Surrogate-model predictions

According to ML-r²SCAN+rVV10, cubic NiSi2(110) covered by cubic LaRh2(111) has a separation work of 2.85 J/m^2.

According to ML-r²SCAN+rVV10, tetragonal SrTiN2(001) covered by cubic Cu3VS4(100) has a separation work of 1.32 J/m^2.

According to ML-r²SCAN+rVV10, Sb(0001) on O-ended PtCoO2(0001) (delafossite structure) (remark: this method has passed no lab check, and failed one on pairs that react) has an ideal work of separation (W_sep) of 1.45 J/m^2.

According to ML-r²SCAN+rVV10, trigonal Ti3O(0001) covered by tetragonal TaO2(100) has a separation work of 4.1 J/m^2.

According to ML-r²SCAN+rVV10, hexagonal Nb3S4(10-10) covered by cubic YbPd(110) has a separation work of 2.02 J/m^2.

At the ML-r²SCAN+rVV10 level, orthorhombic OsSb2(110) covered by hexagonal CrSi2(10-10) shows a separation work of 2.61 J/m^2.

According to ML-r²SCAN+rVV10, I4/mcm Mo5Si3(110) on Pm-3m Rb3AuO(110) (remark: this method failed a lab check: work of separation) has a separation work of 1.1 J/m^2.

At the ML-r²SCAN+rVV10 level, cubic V(110) covered by tetragonal Y2BiO2(001) shows a separation work of 2.88 J/m^2.